Crystal  Functional  Remark  Result
Bi2Te3 monolayer in contact with Pb(110)  ML-r2SCAN+rVV10 with HSE06 band edges  this method failed a lab check  Schottky barrier Φn -0.77 eV
melt-quenched amorphous 55HfO2·24MgO·12SiO2·9TiO2  ML-r2SCAN with HSE06's shift  a learned potential made the glass; this method failed a lab check  predicted Tauc band gap 4.47 eV